These notes report only estimates from a machine-learned model of what the named methods would give, not calculations or measurements. Some random noise has been added.

For a pair of adjacent defects in monolayer MoTe2 comprising substitutional Li on the Te site and substitutional H on the Mo site, the ML-predicted HSE06 binding energy (drop in energy from two distant neutral defects to one neutral pair) is about 2.1 eV.
If ML-predicted HSE06 is used for substitutional P on the Ga site immediately neighbouring Ca substituting for Ga in wurtzite GaN, the resulting pair dissociation energy (energy needed to split the neutral pair into isolated neutral defects) is 3.5 eV.
In the case of monoclinic HfO2 with a single W interstitial sitting right next to Pd at a site normally held by Hf, the neutral-pair binding energy (positive when the pair is more stable than its separate neutral parts) from ML-predicted HSE06 is 7.3 eV.
The ML-predicted HSE06 functional places the pair binding energy for the C_In substitutional defect directly beside the F interstitial in bixbyite In2O3 (remark: all defects neutral) at 1.90 eV.
ML-predicted HSE06 predicts the binding energy (energy released when two neutral defects form a neutral pair) for the S monovacancy adjacent to an extra Cr atom between lattice sites in bulk 2H-MoS2 to be about 1.48 eV.
Question: For Pd substituting for Sn directly beside substitutional Bi on the Sn site in litharge-type SnO (remark: all defects neutral), what is the binding energy in ML-predicted HSE06? Answer: 1.3 eV.
